Estimates, from a fitted model

ML-estimated tensile modulus [GPa]
MgCdS2, 51
LuCo$_{10}$Mo$_2$, 242
hexagonal Hf$_{0.7}$Zr$_{0.3}$B$_2$ (#191), 538
Dy$_5$Mg$_5$Yb$_{12}$Co$_4$Si$_6$, 82
Al0.784Ge0.016Co6.32W0.88, 266
Ti$_{0.17}$Ta$_{0.79}$V$_{0.04}$Ir$_{0.25}$C$_{0.75}$, 369
rhombohedral ordered Si$_{0.75}$Sn$_{0.25}$Te (#160), 40.2
GePd$_3$, 157
tetragonal ScGaAg$_2$Se$_4$ (#82), 38.0
Ni$_3$OPr, 148
Ta$_2$P, 302
TlCo$_2$C, 147
Cr0.95Mn0.05, 275
Sc$_3$N$_{1.1}$C$_{1.728}$Si$_{0.072}$, 253
Ti0.4Hf0.6N, 425
PrGaSi, 138
VAg$_7$, 90
Co$_4$Sb$_2$Te$_6$S$_3$, 94
Ca$_2$GaNi$_2$, 80
Eu2Hf2O7, 239
Yb$_3$HoH$_8$, 98
Al0.8Co6.27Ni0.05W0.88, 264
B$_3$Pd$_2$, 209
Nb0.54Fe0.3589Mn0.0111Si0.09, 270
Er$_{1.25}$Ni$_2$Si$_{1.75}$, 185
AlPC4W6, 376
Ta0.82V0.18C, 508
Ti3B28, 440
CeGa$_8$Rh$_2$, 133
Yb$_{1.49}$Sc$_{0.51}$Si$_2$O$_7$, 195
Zr$_{0.07}$Ta$_{0.69}$Ti$_{0.21}$V$_{0.03}$C, 502
Ba$_3$Bi$_2$, 36.5